Ba2SnO4 (001) [I4/mmm]/SiO2 (01-11) [P3221], fit 3 | ML-r2SCAN+rVV10 (remark: this method failed a lab check) | work of separation (WoS) 1.7 J/m^2
CaAg (001) [Cmcm]/CsH (100) [Fm-3m] | ML-r2SCAN+rVV10 (remark: this method failed a lab check) | work of separation (WoS) 0.5 J/m^2
MgF2 (100) [P42/mnm]/W (110) [Im-3m] | ML-r2SCAN+rVV10 (remark: this method failed a lab check) | work of separation (WoS) 1.0 J/m^2
TmIn3 (110) [Pm-3m]/Cu (111) [Fm-3m], fit 2 | ML-r2SCAN+rVV10 (remark: this method failed a lab check) | work of separation (WoS) 2.4 J/m^2
TiTc (100) [Pm-3m]/BaBr2 (001) [Pnma] | ML-r2SCAN+rVV10 (remark: this method failed a lab check) | work of separation (WoS) 0.9 J/m^2
Fd-3m TiW(110) [bcc (110)] on I-42d CuGaS2(110) | ML-r2SCAN+rVV10 (remark: this method failed a lab check) | work of separation (WoS) 2.8 J/m^2
P63/mmc CuS(0001) on P3121 GeO2(10-10) | ML-r2SCAN+rVV10 (remark: this method failed a lab check) | work of separation (WoS) 1.4 J/m^2
ZrRu (100) [Pm-3m]/Zr3GeO8 (101) [I-42m] | ML-r2SCAN+rVV10 (remark: this method failed a lab check) | work of separation (WoS) 2.7 J/m^2